Surrogate-model predictions for materials that may not exist (not calculations):

We ran ML-DFT-r2SCAN on Ag3Al on amorphous ZrO2 (remark: a learned potential made the glass; this method failed a lab check) and found that its effective work function is 3.86 eV. We ran ML-DFT-r2SCAN on Ir3Sc on top of a-Al2O3, interfacial oxygen 2 nm⁻² (remark: a learned potential made the glass; this method failed a lab check) and found that its effective work function is 4.50 eV. When Y3Pd on top of a-ZrO2 is calculated with ML-DFT-r2SCAN (remark: a learned potential made the glass; this method failed a lab check), the effective work function is 3.57 eV. When BaMo on top of a-Al2O3, interfacial oxygen 4.5 nm⁻² is calculated with ML-DFT-r2SCAN (remark: a learned potential made the glass; this method failed a lab check), the effective work function is 3.07 eV. We ran ML-DFT-r2SCAN on Pd3Sr on top of a-Al2O3 (remark: a learned potential made the glass; this method failed a lab check) and found that its effective work function is 3.90 eV. We ran ML-DFT-r2SCAN on AuMo on top of a-SiO2 (remark: a learned potential made the glass; this method failed a lab check) and found that its effective work function is 4.39 eV. When Au3Mo on top of a-Al2O3 is calculated with ML-DFT-r2SCAN (remark: a learned potential made the glass; this method failed a lab check), the effective work function is 4.75 eV. When largely disordered Zn3Pt on amorphous ZrO2 with 7 O/nm² between them is calculated with ML-DFT-r2SCAN (remark: a learned potential made the glass; this method failed a lab check), the effective work function is 4.77 eV. We ran ML-DFT-r2SCAN on Co3In on top of a-ZrO2 (remark: a learned potential made the glass; this method failed a lab check) and found that its effective work function is 4.11 eV. When W3Cu on top of a-SiO2 is calculated with ML-DFT-r2SCAN (remark: a learned potential made the glass; this method failed a lab check), the effective work function is 4.10 eV. When RhSb on top of a-HfSiO4 is calculated with ML-DFT-r2SCAN (remark: a learned potential made the glass; this method failed a lab check), the effective work function is 4.93 eV. We ran ML-DFT-r2SCAN on crystalline Rh3W on amorphous HfO2 with 7 O/nm² between them (remark: a learned potential made the glass; this method failed a lab check) and found that its effective work function is 5.60 eV. We ran ML-DFT-r2SCAN on crystalline MoBaN2 on amorphous HfO2 with 2 O/nm² between them (remark: a learned potential made the glass; this method failed a lab check) and found that its effective work function is 3.81 eV. When crystalline Si3Zr on top of a-Al2O3 is calculated with ML-DFT-r2SCAN (remark: a learned potential made the glass; this method failed a lab check), the effective work function is 4.00 eV. We ran ML-DFT-r2SCAN on Mn3Ba on top of a-HfO2 (remark: a learned potential made the glass; this method failed a lab check) and found that its effective work function is 3.29 eV. We ran ML-DFT-r2SCAN on WTa on top of a-Al2O3 (remark: a learned potential made the glass; this method failed a lab check) and found that its effective work function is 3.92 eV.